Estimated by a model fitted to DFT

Q: What does ML-estimated r2SCAN+rVV10 give for Fd-3m LiZn(111) on Fm-3m K2PtCl6(111) (remark: this method failed a lab check: work of separation)?
A: The work of separation W_sep is 1.26 J/m^2.

Task: estimate the ML-estimated r2SCAN+rVV10 result for the MoSi2(001)/Zr2Se(100) interface.
Answer: work of separation W_sep 1.92 J/m^2